All results below come from a machine-learned surrogate that estimates what the named method would give; none is a calculation or measurement. Some random noise has been added.

According to ML-estimated HSE06, the binding energy (neutral defects, > 0 is attractive) for a pair made of a Co-for-Mg substitution and C at an interstitial site in B1 MgO equals 5.4 eV.
Note on the P_O–Te_O complex in hafnon (hafnium silicate): pair binding energy for neutral pair from neutral constituents (energy cost of separating the pair) with ML-estimated HSE06 is about 0.95 eV.
Going by ML-estimated r2SCAN, the interfacial segregation energy (energy at the preferred interface site, taking the semiconductor interior as zero) for substitutional Bi at the plane of contact between YIr and Si(001) (remark: an idealized interface) should be -1.2 eV.
The binding energy (positive if they attract) (between neutral defects) obtained with ML-estimated HSE06 for interstitial Mo next to interstitial O in 3C-SiC (F-43m) is 2.0 eV.
Evaluating the best-site segregation energy for a substitutional N atom at an interface site in the Ag (fcc)/Ge(111) stack (remark: an idealized interface) with ML-estimated r2SCAN gives -1.3 eV.
Turning to Bi substituting for Se and substitutional Sb on the Se site on neighbouring sites in 1L-WSe2 (remark: all defects neutral), the ML-estimated HSE06 defect-defect binding energy amounts to 0.55 eV.
The ML-estimated HSE06 number for the binding energy (neutral pair from neutral constituents, isolated defects minus complex) of the Cl(i)-Cl(O) complex in monoclinic gallium oxide is 0.9 eV.
ML-estimated HSE06 predicts the pair binding energy (energy released on pairing) for neutral defects for interstitial Au next to interstitial Ni in zinc-blende SiGe (F-43m, an ordered alloy) to be 1.4 eV.
The segregation energy (minimum dopant energy over interface sites minus its energy within the semiconductor) for a single S atom replacing Ge where La meets Ge(001) (remark: an idealized interface), according to ML-estimated r2SCAN, is about -5.4 eV.
In the case of a layer of TiN(001) on a substrate of TiSi2(111) (C49 structure) with 13.1 atoms/nm² of H sandwiched between them (remark: not checked against measurements), the interfacial work of separation from ML-estimated r2SCAN is 0.31 J/m2.
Within ML-estimated r2SCAN, the separation energy per unit area (after relaxation, impurity kept on the side that minimizes the energy) for the CoAl(110)/MoB2(10-14) (rhombohedral MoB2 type) interface with an amount of Cl equivalent to 0.58 ML (remark: not checked against measurements) comes to about 0.6 J/m2.
Next is Se on F's site next to Se on F's site in CaF2 (Fm-3m), where ML-estimated HSE06 puts the binding energy of the complex (neutral pair from neutral constituents, positive means attraction) at 1.5 eV.
[ML-estimated r2SCAN+rVV10] The interfacial work of separation (both surfaces relaxed, impurity retained by the one that binds it more strongly) for the Co(0001)-on-CaF2(111) (fluorite type) interface carrying Cl at an areal density of 6.6 nm^-2 (remark: this method failed a lab check: a work of adhesion's change between two substrates) is 0.36 J/m2.
The ML-estimated r2SCAN+rVV10 result for the relaxed separation work (lower of the values for leaving the impurity on the film or on the substrate) of an interface holding Zr at 7.0 atoms per nm² between Bi(0001) and Pd2Si(10-11) (Fe2P type) (remark: this method has passed no lab check, and failed one on pairs that react) is about 2.1 J/m2.
What does ML-estimated HSE06 give for the complex binding energy (neutral pair from neutral constituents, energy cost of separating the pair) of titanium at an interstitial site neighboring zirconium at an interstitial site in zircon-type hafnium(IV) silicate? about 0.6 eV.
Applied to a H_O-Ag_i pair in fluorite ceric oxide, ML-estimated HSE06 gives the binding energy (positive if they attract) (between neutral defects) as 1.7 eV.
Going by ML-estimated r2SCAN, the interfacial work of separation (both surfaces relaxed, impurity retained by the one that binds it more strongly) for Ir(111) deposited over 1/3 ML of B on B-terminated VB2(0001) (aluminium diboride type) (remark: not checked against measurements) should be about 3.5 J/m2.
